Rough figures, taken from calculations and perturbed at random

wurtzite AlN (P63mc), first-neighbour pair formed by Mg substituting for Al and a vacancy on the Al sublattice
functional: approximate HSE06
remark: Mg_Al–v_Al can rearrange into a lower defect; v_Al can rearrange into a lower defect
pair binding energy for a Fermi level at mid-gap: -0.98 eV

m-HfO2, Al_Hf substitution paired with a vacancy on the O site
functional: approximate HSE06
binding energy (positive if they attract) (between neutral defects): 3.78 eV

wurtzite GaN, Fe on Ga's site next to a vacancy of Ga
functional: approximate HSE06
binding energy (positive if they attract) (Fe_Ga(0) + v_Ga(-2) → Fe_Ga–v_Ga(-2)): 0.17 eV

alpha-quartz SiO2 (P3221), N_O substitutional defect immediately neighbouring one Hf atom in place of a host Si atom
functional: approximate HSE06
pair binding energy for a Fermi level at mid-gap: -0.18 eV